A fitted model's guesses for possibly hypothetical materials.

ML-r²SCAN with HSE06 band edges run on Ca₂(O₂)Br₂ (No. 12), point defect Ca_Br (remark: further charges may be stable) finished: trap level E_t − E_v (0/-) = 3.81 eV
ML-r²SCAN with HSE06 band edges run on GaSc₃N₄ (No. 6), point defect V_N (remark: further charges may be stable) finished: trap level E_t − E_v (0/-) = 2.47 eV
ML-r²SCAN with HSE06 band edges run on α-Li₅AlO₄, point defect Cl_O (remark: further charges may be stable) finished: trap level E_t − E_v (0/-) = 6.01 eV
ML-hybrid DFT (HSE06) run on CaGa₂O₄ (No. 33), point defect Co_Ga (remark: further charges may be stable) finished: trap level E_t − E_v (0/-) = 2.98 eV